Approximate values from a learned model (not calculations):

| compound | symmetry | case | theory | result |
|---|---|---|---|---|
| Sr5I2O12 | No. 149 | - | ML-DFT (r2SCAN) | cohesive energy (E_coh) 4.37 eV per atom |
| Dy2SbO5F | P21/c | - | ML-DFT (r2SCAN) | density 8.02 g/cm³ |
| Ca4Hf4Te9S3 | P2/c | - | ML-DFT (r2SCAN) | valence band DOS mass 0.75 m₀ |
| Ti6Mo2Co11 | No. 187 | - | ML-DFT (r2SCAN) | saturation magnetisation μ_0M_s 0.423 T |
| Nb6Mo5Cu | No. 71 | - | ML-DFT (r2SCAN) | ωp,min 4.28 eV |
| Ba2CdUO6 | No. 225 | - | ML-r²SCAN shifted to the HSE06 gap | RI (long-wavelength limit) 2.02 |
| Sr4Bi3CuO12 | I4/mmm | - | ML-r²SCAN+U | Fermi-level density of states g(EF) in the presence of SOC 0.086 per eV per atom |
| KY5 | No. 31 | - | ML-r²SCAN+rVV10 | DOS at the Fermi level 0.87 per eV per atom |
| CaLa2Se4 | No. 227 | evaluated at temperature T = 300 K | ML-r²SCAN+rVV10 | percentage contribution of tunneling to thermal conductivity 7.5 |
| Cs2TeI6 (cesium hexaiodotellurate) | No. 128 | (110) slab, from the bulk band edges | ML-hybrid DFT (HSE06) | E_vac − E_CBM 4.10 eV |
| ZnFe3Ir3Ru2Pt3 | No. 63 | - | ML-DFT (r2SCAN) | optical absorption per unit volume of a small spherical particle in water between 400 and 700 nm 8.43 μm²/μm³ |
| RhTa3S6 | P-1 | - | ML-DFT (r2SCAN) | RMS Fermi velocity 2.38 ×10⁵ m/s |
| Fd-3m La2Zr2O7(110) on Cc Cu2GeSe3(010), fit 2 | - | - | ML-r²SCAN+rVV10 | interface dipole -1.42 eV |
| Fe2O(O2)2 | No. 97 | - | ML-r²SCAN+U shifted to the HSE06 gap | direct optical absorption coefficient α at λ = 589 nm 0.7 per μm |
| CaOs4O10 | Pmm2 | - | ML-DFT (r2SCAN) | density 9.3 g/cm³ |
| GePb2O6 | No. 13 | - | ML-DFT (r2SCAN) | magnetization M 0.000 μB/atom |
| Ba3CoON2 | No. 123 | evaluated at temperature T = 300 K | ML-DFT (r2SCAN) | κph 2.24 W/(m·K) |
| Y5ZnAl6 | Immm | - | ML-DFT (r2SCAN) | reflectance at 650 nm 61.0 % |
| YIrH6 | No. 166 | - | ML-r²SCAN + SOC | spin splitting of the valence band 0.00 meV |
| Ag2TlMnO4 | No. 10 | - | ML-r²SCAN+U | E(next same-spin CB) − E(lowest CB) 1.04 eV |
| RbBrF4 (rubidium tetrafluorobromate(III)) | No. 71 | - | ML-DFT (r2SCAN) | lattice vibrational free energy at 1000 K -395 meV per atom |
| Pt2PdGe3 | P4/mmm | - | ML-DFT (r2SCAN) | Poisson ratio 0.366 |
| Li2BeSiTe4 | No. 82 | - | ML-hybrid DFT (HSE06) | density 4.17 g/cm³ |
| DyCrTeO6 | No. 163 | - | ML-r²SCAN+U | max. phononic bandgap width 57 cm^-1 |
| C22H22N2O6 | No. 5 | - | ML-r²SCAN+rVV10 | hole eff. mass (c direction) 4.6 m₀ |
| In5P3O3 | Pmm2 | at 300 K | ML-r²SCAN+rVV10 | wavenumber below which vibrational modes carry 50% of the heat current 41.8 cm^-1 |
| Y2CuZrAl2 | No. 156 | - | ML-DFT (r2SCAN) | elastic modulus c13 47 GPa |
| aluminum antimonide/Al0.125Ga0.875As0.0625Sb0.9375 heterostructure grown on GaSb(001) | - | - | ML-HSE06 + SOC | estimated bandgap of AlSb 1.45 eV |
| Sc3MnAlS7 | P63 | - | ML-r²SCAN and HSE06 | square of the largest thickness-shear coupling factor k 2.4 % |
| Rb2NaCoF6 | No. 176 | - | ML-r²SCAN+U shifted to the HSE06 gap | nc(589 nm) 1.49 |
| SrMn2(As2O7)2 | No. 2 | evaluated at temperature T = 300 K | ML-r²SCAN+U | wavenumber below which vibrational modes carry 90% of the heat current 284 cm^-1 |
| Sr3MnCd3F16 | P21/c | (100) surface, from the bulk band edges | ML-r²SCAN+U | E_vac − E_CBM 5.81 eV |